Calculated results with some random noise added

* 4H-silicon carbide, antisite Si on the C sublattice complexed with interstitial O: approximate HSE06 hybrid DFT complex binding energy (Si_C⁰ + O_i²⁻ ⇌ (Si_C–O_i)²⁻, energy released on pairing) 0.02 eV
* monoclinic hafnium oxide [P21/c], substitutional Ca on the Hf site complexed with substitutional Ca on the Hf site: approximate HSE06 hybrid DFT (remark: the host may rearrange around Ca_Hf–Ca_Hf(-2)) trap level Et − Ev (2-/4-) 2.24 eV